Estimates, from a fitted model

Columns: ML-estimated highest phonon frequency ω_max [cm⁻¹]; ML-estimated formation energy [eV per atom]
Lu$_{0.9}$Dy$_{0.1}$FeO$_3$ 667 -2.83
LiGaC$_2$ 1379 0.05
Ba2O8Pd3 618 -1.40
Rb$_3$Sc$_6$RuBr$_{24}$ 281 -1.83
Hf$_3$AlC$_2$ 613 -0.90
Tl$_6$V$_2$Ge$_4$PbO$_{17}$ 957 -1.67
CoSiN2 951 -0.67
Na$_4$Bi$_9$Zn$_9$ 168 -0.18